Surrogate-model predictions:

Calculations on the C(001) (diamond structure)/Ni(111) interface with ML-r2SCAN+rVV10 with HSE06 band edges yield a Schottky barrier to the conduction band of 4.44 eV.
Calculations on Na2CdSnS4 (0 0 1) (I-42m, No. 121) with ML-r2SCAN+rVV10 yield a surface energy of 0.45 J m-2.
With ML-DFT (r2SCAN), we obtain for the (01-12) surface of Sc2O3 (R-3c) a surface energy of 1.40 J m-2.
With ML-DFT (r2SCAN), we obtain for K3Na(SeO4)2 (tripotassium sodium diselenate) (P-3m1, No. 164) an estimated band gap Eg of 4.73 eV.
With ML-hybrid DFT (HSE06), we obtain for N on O's site in CsAgO (I4/mmm) (remark: further charges may be stable) an E(0/-1) - E_VBM of 2.31 eV.
With ML-DFT (r2SCAN), we obtain for BaCa2PdAs (P4/mmm) a bare plasma frequency ωpl of 2.86 eV.
Calculations on Na2PdCl6 (Fm-3m) with ML-r2SCAN and r2SCAN+rVV10 yield a high-frequency relative permittivity of 3.99.
With ML-DFT (r2SCAN), we obtain for Pd9La2Ca (P4/mmm, No. 123) a formation enthalpy of -0.73 eV per atom.
Calculations on Cs2SrU2O7 (1 0 0) (I4/mmm, No. 139) with ML-r2SCAN+rVV10 yield a valence band maximum below the vacuum level of 2.29 eV.
With ML-r2SCAN+rVV10, we obtain for ScMgBi (R3m, No. 160) a B0 of 55 GPa.
Calculations on Sr3Fe2TaO9 (P-3m1, No. 164) with ML-hybrid DFT (HSE06) yield an estimated band gap Eg of 0.00 eV.
Calculations on Ge11Se27S62 glass with ML-DFT (r2SCAN) (remark: a learned potential made the glass) yield a dielectric constant κ (static) of 5.62.
Calculations on C7H11N3O5 (P2_1, No. 4) with ML-hybrid DFT (HSE06) yield an estimated band gap Eg of 5.17 eV.
Calculations on K6SeS3 (R-3, No. 148) with ML-DFT (r2SCAN) yield an estimated band gap Eg of 2.02 eV.
Calculations on the NiSi2(110)–ML ZrNCl interface with ML-r2SCAN+rVV10 yield a rigid work of separation of 0.28 J m-2.
With ML-r2SCAN+U, we obtain for ZrTaO4 (P-421c) (remark: without LO-TO splitting) a highest Γ-point phonon frequency of 759 cm^-1.